Estimated by a model fitted to DFT

crystal  method  remark  work of separation [J/m²]
Tc (10-10)/Zr3Al3C5 (0001) interface  surrogate r2SCAN+rVV10  -  3.48
Cu2ZnSiS4 (010)/As2Te3 (001) interface  surrogate r2SCAN+rVV10  -  0.31
P63/mmc V2AlC(0001) on Pm-3n Mo3Ge(100)  surrogate r2SCAN+rVV10  -  4.94
CoAl (110) on a Mg-terminated cubic perovskite-structured KMgF3 (001) substrate  surrogate r2SCAN+rVV10  this method failed a lab check: a work of adhesion's change between two substrates  0.5
Ta2C (0001)/CdTe (110) interface  surrogate r2SCAN+rVV10  this method failed a lab check: work of separation  2.01
R-3m NiCl2(0001) on P63mc AlN(10-10)  surrogate r2SCAN+rVV10  -  0.39
InGaN2 (100) [wurtzite (11-20)]/Cu2O (111) interface  surrogate r2SCAN+rVV10  -  1.62
Im-3m Fe(110) on Fm-3m LaMg3(100)  surrogate r2SCAN+rVV10  -  2.71
ZrSi (001)/RbHoO2 (10-14) interface  surrogate r2SCAN+rVV10  this method failed a lab check: work of separation  1.12
Pm-3m ScPt3(110) on P4/mmm FeNi(001)  surrogate r2SCAN+rVV10  -  4.36
CaZn2As2 (10-11)/RbErS2 (10-11) interface  surrogate r2SCAN+rVV10  -  0.64
SrNbO3 (101)/BaO2 (001) interface  surrogate r2SCAN+rVV10  this method failed a lab check: work of separation  0.98
LaOF (100)/LaInO3 (100) interface  surrogate r2SCAN+rVV10  -  1.34
orthorhombic BiVO4 (010)/K2Pt (110) interface  surrogate r2SCAN+rVV10  -  0.79
R-3m BaGeF6(10-10) on Fd-3m ZnAl2S4(100)  surrogate r2SCAN+rVV10  -  0.45
Sc3InN (100)/Si2CN4 (100) interface  surrogate r2SCAN+rVV10  this method failed a lab check: work of separation  2.04
Pbcn W2C(101) on P63/mmc Tb(0001)  surrogate r2SCAN+rVV10  -  4.38
MgGeN2 (010)/Ba3V2O8 (0001) interface  surrogate r2SCAN+rVV10  -  0.8
MoSi2 (110)/RbTmS2 (10-14) interface  surrogate r2SCAN+rVV10  this method failed a lab check: work of separation  1.12
ScPt3 (100)/Ti2GaC (0001) interface  surrogate r2SCAN+rVV10  -  5.6
Ni3Sn4 (100)/Ge (111) interface  surrogate r2SCAN+rVV10  this method failed a lab check: work of separation  2.22
W2C (010)/ThIr5 (0001) interface  surrogate r2SCAN+rVV10  -  5.61
ferroelectric orthorhombic ZrO2 (100)/Sr3BiN (110) interface  surrogate r2SCAN+rVV10  -  0.86
HoMg (110)/Ru2Si (010) interface  surrogate r2SCAN+rVV10  -  3.58